Machine-learning estimates, not calculations

Compound & Space group & Case & Method & Remark & Result \\
\hline
α-quartz germanium dioxide & P3$_{1}$21 & pair made of boron substituting for germanium and cadmium substituting for germanium ($\mathrm{B_{Ge}}$–$\mathrm{Cd_{Ge}}$) & surrogate HSE06 & - & binding energy (positive if they attract) (B_Ge(-1) + Cd_Ge(-1) → B_Ge–Cd_Ge(-2)) 0.24 eV \\
α-alumina & - & pair made of lanthanum substituting for aluminum and the manganese interstitial ($\mathrm{La_{Al}}$–$\mathrm{Mn_{i}}$) & surrogate HSE06 & shallow levels aren't counted & transition level above valence band (+2/+1) 3.51 eV \\
zinc-blende ZnSe & F-43m & W on Zn's site next to interstitial Li & ML-estimated HSE06 & - & binding energy (positive if they attract) (W_Zn(+2) + Li_i(+1) → W_Zn–Li_i(+3)) -0.74 eV \\
zinc telluride & - & pair made of phosphorus substituting for tellurium and the nitrogen interstitial ($\mathrm{P_{Te}}$–$\mathrm{N_{i}}$) & ML-predicted HSE06 & shallow levels aren't counted & transition level above valence band (-1/-2) 1.03 eV \\
GaAs & F-43m & Ni migration by the interstitial mechanism, zinc-blende, charge +2 & ML-HSE06 & - & migration barrier 0.64 eV \\
CaF2 & Fm-3m & Ta migration by the interstitial mechanism, fluorite-type, charge +2 & ML-predicted HSE06 & - & migration barrier 2.37 eV \\
bixbyite indium oxide & - & pair made of carbon substituting for oxygen and iron substituting for indium ($\mathrm{C_{O}}$–$\mathrm{Fe_{In}}$) & ML-predicted HSE06 & shallow levels aren't counted & transition level above valence band (+6/+5) 0.2 eV \\
beta-gallium oxide & - & pair made of chlorine substituting for oxygen and phosphorus substituting for oxygen ($\mathrm{Cl_{O}}$–$\mathrm{P_{O}}$) & ML-HSE06 & - & binding energy (positive if they attract) (Cl_O(+1) + P_O(+4) → Cl_O–P_O(+5)) -0.87 eV \\
baddeleyite (zirconia) & - & pair made of carbon substituting for zirconium and the copper interstitial ($\mathrm{C_{Zr}}$–$\mathrm{Cu_{i}}$) & estimated HSE06 & shallow levels aren't counted & transition level above valence band (+3/+2) 0.58 eV \\
cadmium telluride & - & sulfur diffusing interstitially, net charge 0 & surrogate HSE06 & - & migration barrier 0.64 eV \\
rutile tin dioxide & P4$_{2}$/mnm & silicon diffusing interstitially, doubly positive & surrogate r2SCAN & - & migration barrier 1.28 eV \\
magnesium oxide & - & pair made of calcium substituting for magnesium and phosphorus substituting for magnesium ($\mathrm{Ca_{Mg}}$–$\mathrm{P_{Mg}}$) & ML-predicted HSE06 & - & binding energy (positive if they attract) (between neutral defects) 0.34 eV \\
HfSiO4 & I41/amd & Se on O's site next to Si on Hf's site & ML-predicted HSE06 & - & binding energy (positive if they attract) (between neutral defects) 1.64 eV \\
La2O3 & P-3m1 & Li migration by the vacancy mechanism, hexagonal, on La's site, paired with a vacancy of La, charge -5 & ML-predicted HSE06 & - & migration barrier 1.13 eV \\
wurtzite AlN & P63mc & Zn on Al's site next to Zn on Al's site & ML-HSE06 & - & binding energy (positive if they attract) (Zn_Al(-1) + Zn_Al(-1) → Zn_Al–Zn_Al(-2)) -0.6 eV \\
SiC & F-43m & Sn migration by the vacancy mechanism, 3C, on Si's site, paired with a vacancy of Si, charge +2 & ML-predicted r2SCAN & - & migration barrier 6.86 eV \\
2H-tungsten disulfide & P6$_{3}$/mmc & pair made of chlorine substituting for sulfur and indium substituting for tungsten ($\mathrm{Cl_{S}}$–$\mathrm{In_{W}}$) & ML-predicted HSE06 & - & binding energy (positive if they attract) (Cl_S(+1) + In_W(-1) → Cl_S–In_W(0)) 0.98 eV \\
gallium nitride & - & pair made of a gallium monovacancy and the cobalt interstitial ($\mathrm{V_{Ga}}$–$\mathrm{Co_{i}}$) & ML-estimated HSE06 & shallow levels aren't counted & transition level above valence band (0/-1) 1.94 eV \\
m-hafnium oxide & - & pair made of a hafnium monovacancy and the copper interstitial ($\mathrm{V_{Hf}}$–$\mathrm{Cu_{i}}$) & surrogate HSE06 & - & binding energy (positive if they attract) (v_Hf(-4) + Cu_i(+1) → v_Hf–Cu_i(-3)) 3.21 eV \\
zincblende Si$_{0.5}$Ge$_{0.5}$ & - & pair made of chromium substituting for silicon and sulfur substituting for germanium ($\mathrm{Cr_{Si}}$–$\mathrm{S_{Ge}}$), ordered mixed crystal & ML-estimated HSE06 & shallow levels aren't counted & transition level above valence band (+2/+1) 0.25 eV \\
IGZO & P2/m & pair made of arsenic substituting for oxygen and tantalum substituting for gallium ($\mathrm{As_{O}}$–$\mathrm{Ta_{Ga}}$), ordered mixed crystal & ML-HSE06 & shallow levels aren't counted & transition level below conduction band (+3/+2) 1.8 eV \\
beta-Si3N4 & P63/m & P on N's site next to interstitial H & ML-predicted HSE06 & - & binding energy (positive if they attract) (Fermi level at mid-gap) 0.4 eV \\
low quartz (silica) & - & pair made of antimony substituting for silicon and a native silicon interstitial ($\mathrm{Sb_{Si}}$–$\mathrm{Si_{i}}$) & estimated HSE06 & - & binding energy (positive if they attract) (Sb_Si(+1) + Si_i(0) → Sb_Si–Si_i(+1)) 3.8 eV \\
HfZrO4 & Pc & Mn on Zr's site next to Si on Zr's site, an ordered alloy & ML-HSE06 & shallow levels aren't counted & transition level below conduction band (-3/-4) 0.16 eV \\